Co2FeAl (110) grown on Nb3Au (110); ML-r²SCAN+rVV10 (remark: this method failed a lab check); work of separation: 4.52 J/m2
Ba2In2Se5 in Pbca; ML-r²SCAN+rVV10; electron effective mass: 0.30 m0
Bi3CuO5 in P21/m, point defect V(Cu), optimal growth conditions for forming the defect; ML-r²SCAN with HSE06 band edges (remark: further charges may be stable); formation energy (EF = Eg/2): 0.40 eV
GaPrO3 in Cc; ML-DFT-r2SCAN; high-frequency dielectric constant ε∞: 4.00